These notes report only estimates from a machine-learned model of what the named methods would give, not calculations or measurements. Some random noise has been added.

In the ML-estimated r2SCAN description of one O atom in an interstitial position at the plane of contact between SrGe and Si(110) (remark: an idealized interface), the interfacial dopant segregation energy is -1.60 eV.
The separation energy per unit area (after relaxation, impurity kept on the side that minimizes the energy) obtained with ML-estimated r2SCAN for the interface between Al(001) and aluminium diboride-type MgB2(10-11) containing 7.4 atoms of O per square nanometre (remark: not checked against measurements) is about 1.4 J/m2.
According to ML-estimated r2SCAN, the work of separation after relaxation for the interface between Sn(100) and rock salt-type BaO(001) containing Mn at 1.20 monolayer coverage (remark: not checked against measurements) equals 1.4 J/m2.
As for the Co(0001)/Mo2C(101) (ζ-Fe2N structure) interface after the addition of 1.3e15 atoms/cm² of S (remark: not checked against measurements), the impurity-modified work of separation with ML-estimated r2SCAN comes out at 2.1 J/m2.
For the relaxed separation energy per unit area of the Al(111)-on-MoSi2(101) (molybdenum disilicide structure) interface carrying a sheet density of 4.9e14 C atoms per cm² (remark: not checked against measurements), ML-estimated r2SCAN yields 2.2 J/m2.
For the first-neighbour pair formed by a vacancy on the As sublattice and S at a site normally held by As in BAs, ML-estimated HSE06 gives the neutral-pair binding energy as 1.0 eV.
In ML-estimated HSE06, the pairwise binding energy associated with the nearest-neighbour configuration of Pd occupying one Si site and Ti on the Si sublattice in Si3N4 (remark: all defects neutral) is 1.0 eV.
If you need the separation energy per unit area (after relaxation, impurity kept on the side that minimizes the energy) for α-silicon nitride-type Si3N4(0001) covered first with O impurities at 6.7e14 cm⁻² and then with Li(110) (remark: not checked against measurements), ML-estimated r2SCAN gives about 2.06 J/m2.
For Ta2B on Si(001) with a single Ta interstitial at the interface (remark: an idealized interface), ML-estimated r2SCAN gives the segregation energy (dopant energy at the best interface site minus that inside the semiconductor) as -2.2 eV.
According to ML-estimated r2SCAN, the segregation energy (final minus initial energy as the dopant leaves the semiconductor interior for the best interface site) for interstitial O where RuO2 meets Si(110) (remark: an idealized interface) equals -1.3 eV.
